Estimated by a model fitted to DFT

Formula & Functional & Work of separation [J m⁻²] \\
\hline
film of Cccm SrGa₂Te₄(110) on R3m InSe(0001) & ML-predicted r2SCAN+rVV10 & 0.16 \\
R-3m RbTbSe2(11-20) on R-3m KDyS2(0001) & ML-predicted r2SCAN+rVV10 & 0.41 \\